Estimated by a model fitted to DFT

We ran surrogate hybrid DFT (HSE06) on C on Si's site next to Pd on Si's site in diamond cubic Si (Fd-3m) and found that its complex binding energy (energy cost of separating the pair) for C_Si⁰ + Pd_Si⁻ -> (C_Si-Pd_Si)⁻ is 0.52 eV.

When an iodine-for-oxygen substitution complexed with a phosphorus-for-tin substitution in cassiterite (SnO₂) is calculated with ML-estimated hybrid DFT (HSE06), the complex binding energy (energy cost of separating the pair) for I_O⁺ + P_Sn⁺ -> (I_O-P_Sn)²⁺ is 0.27 eV.